Values estimated by a neural network for possibly hypothetical materials (not simulated directly):

## a-Ta0.48Ga0.32La0.2O1.98
ML-r2SCAN results
remark: a learned potential made the glass
formation energy per atom: -2.94 eV/atom

## a-Ge0.19Si0.29Te0.25S0.27
ML-r2SCAN+D3 results
remark: a learned potential made the glass
formation energy per atom: -0.15 eV/atom

## Al–Si–Mg–O glass (18 at.% Al, 12.9 at.% Si, 8.2 at.% Mg and 60.9 at.% O)
ML-r2SCAN results
remark: a learned potential made the glass
formation energy per atom: -3.01 eV/atom

## a-Si0.31Sr0.28Al0.26Zn0.15O1.44
ML-r2SCAN results
remark: a learned potential made the glass
formation energy per atom: -2.98 eV/atom

## a-ZnLaOxNy (Zn:La = 94:6, O:N = 80:20)
ML-r2SCAN results
remark: a learned potential made the glass
formation energy per atom: -1.49 eV/atom

## a-Si0.68Sr0.32O1.68
ML-r2SCAN results
remark: a learned potential made the glass
formation energy per atom: -3.06 eV/atom

## a-Si0.14As0.1Sb0.16Te0.41S0.19
ML-r2SCAN+D3 results
remark: a learned potential made the glass
formation energy per atom: -0.14 eV/atom

## a-As0.67S0.33
ML-r2SCAN+D3 results
remark: a learned potential made the glass
formation energy per atom: 0.04 eV/atom

## a-SiAlLaOxNy (Si:Al:La = 44:30:26, O:N = 90:10)
ML-r2SCAN results
remark: a learned potential made the glass
formation energy per atom: -3.01 eV/atom

## a-Ge0.35As0.13S0.52
ML-r2SCAN+D3 results
remark: a learned potential made the glass
formation energy per atom: -0.18 eV/atom

## a-MgSiOxNy (Mg:Si = 62:38, O:N = 72:28)
ML-r2SCAN results
remark: a learned potential made the glass
formation energy per atom: -2.36 eV/atom

## amorphous La70Ge30 oxynitride with 24% N
ML-r2SCAN results
remark: a learned potential made the glass
formation energy per atom: -2.65 eV/atom